This document contains no calculations or measurements, only machine-learned estimates of what each named method would give. Some random noise has been added.

For the relaxed adhesion energy (work per area to split the interface, minimized over which surface keeps the impurity) of a film of Sn(100) on B-terminated ZrB₂(0001) (aluminium diboride type) with a sheet density of 6.2e14 F atoms per cm² at the interface (remark: this method has passed no lab check, and failed one on pairs that react), ML-estimated r²SCAN+rVV10 yields about 2.0 J m-2.
As for an overlayer of Mo(110) on Sr-terminated SrZrO₃(101) (orthorhombic perovskite type) with Al at 6.0 atoms per nm² at the buried interface (remark: not checked against measurements), the relaxed interfacial work of separation with ML-estimated DFT-r2SCAN comes out at 1.9 J m-2.
Q: What is the ML-estimated DFT-r2SCAN relaxed separation energy per unit area for the Ga(010)/Sr-terminated SrVO₃(001) (cubic perovskite type) junction incorporating Cl at a dose of 1.2e15 cm^-2 (remark: not checked against measurements)? A: 0.70 J m-2.
The ML-estimated DFT-r2SCAN relaxed separation work for Sc₂O₃(110) (bixbyite type) covered first with Mn at a dose of 7.3e14 cm^-2 and then with Fe(110) (remark: not checked against measurements) is 2.49 J m-2.
The ML-estimated DFT-r2SCAN functional places the interfacial work of separation for LiNbO₃(112̄0) (lithium niobate type) covered first with 11.0 atoms/nm² of S and then with Rh(001) (remark: not checked against measurements) at 0.06 J m-2.
For Ag(001) on WSi₂(001) (molybdenum disilicide type) with B impurities at 2.2e14 cm⁻² between them (remark: this method has passed no lab check, and failed one on pairs that react), the film-substrate work of separation (including relaxation, with the impurity remaining on the surface where it is more stable) at the ML-estimated r²SCAN+rVV10 level of theory is about 2.0 J m-2.
If you need the film-substrate work of separation (including relaxation, with the impurity remaining on the surface where it is more stable) for AlF₃(112̄0) (rhombohedral trifluoride type) covered first with 7.7e14 atoms/cm² of Cl and then with Sn(100) (remark: not checked against measurements), ML-estimated DFT-r2SCAN gives 0.01 J m-2.
With exchange and correlation described by ML-estimated DFT-r2SCAN, the work of separation (relaxed, with the impurity staying on whichever surface gives the lower energy) for Au(111) on KCl(001) (rock salt type) with O at 0.56 monolayer coverage between them (remark: not checked against measurements) is 0.1 J m-2.
Here the relaxed work of adhesion for the Ti(0001)/CaF₂(111) (fluorite type) interface after the addition of C at a coverage of 0.50 ML (remark: this method failed a lab check: a work of adhesion's change between two substrates) is given by ML-estimated r²SCAN+rVV10 as 0.97 J m-2.
The ML-estimated DFT-r2SCAN relaxed separation work for the Bi(0001)/ZrO₂(101) (tetragonal zirconia structure) boundary decorated with F impurities at 8.1e14 cm⁻² (remark: not checked against measurements) is 0.9 J m-2.
In this work, the relaxed interfacial work of separation for Pt(001) in contact with SrF₂(111) (fluorite type) across an interface containing Si at 1/2 monolayer coverage (remark: this method failed a lab check: a work of adhesion's change between two substrates) at the ML-estimated r²SCAN+rVV10 level is 0.8 J m-2.
Here the relaxed work of separation for Au(111) on TiN(110) (rock salt type) with 0.55 ML of C between them (remark: not checked against measurements) is given by ML-estimated DFT-r2SCAN as 1.10 J m-2.
Note that the ML-estimated DFT-r2SCAN relaxed film-substrate work of separation for a layer of Zn(0001) on a substrate of AlF₃(112̄0) (rhombohedral trifluoride type) with S at an areal density of 12.3 nm^-2 sandwiched between them (remark: not checked against measurements) is about 0.4 J m-2.
The ML-estimated DFT-r2SCAN work of separation (relaxed, with the impurity staying on whichever surface gives the lower energy) for Rh(111)/SrHfO₃(001) (orthorhombic perovskite type) with a sheet density of 8.5e14 S atoms per cm² between film and substrate (remark: not checked against measurements) is 0.03 J m-2.
